Read every value below as a machine-learned estimate of what the stated method would give, not as a calculation or measurement. Some random noise has been added.

For a Re dopant on an In site adjacent to the Li interstitial (Re_{In}–Liᵢ) in zincblende InP, the ML-estimated DFT-HSE06 pairing energy (neutral defects, isolated defects minus complex) is about -0.21 eV.
The table lists the ML-estimated DFT-HSE06 binding energy E$_{b}$ (neutral pair from neutral constituents, energy cost of separating the pair) for the Ag$_{i}$-Mo$_{i}$ associate in diamond-cubic Ge as 0.5 eV.
The ML-estimated DFT-HSE06 data give the binding energy of the complex (positive if bound) for neutral pair from neutral constituents for N incorporated on the Se sublattice complexed with Ag incorporated on the W sublattice (N_Se–Ag_W) in 2H-tungsten diselenide as 0.6 eV.
The predicted work of separation (relaxed separated slabs minus the joined interface, per unit area, with the impurity on its preferred side) for the Ag(111)/CoSi2(111) boundary decorated with 1.1e15 C atoms per square centimetre (remark: not checked against measurements), using ML-estimated DFT-r2SCAN, is 0.7 J m-2.
For a system consisting of an interstitial F atom at the junction of Pt and Si(110) (remark: an idealized interface), the ML-estimated DFT-r2SCAN segregation energy is -2.3 eV.
In this work, the binding energy of the complex for neutral defects (> 0 is attractive) for a pair made of substitutional Li and Al in an interstitial position in silicon (Si) at the ML-estimated DFT-HSE06 level is 4.5 eV.
